Machine-learning estimates for real and hypothetical materials.

ML-r2SCAN+rVV10 run on monoclinic Li(NH₃)At (space group P2₁, no. 4) finished: estimated E_g = 3.81 eV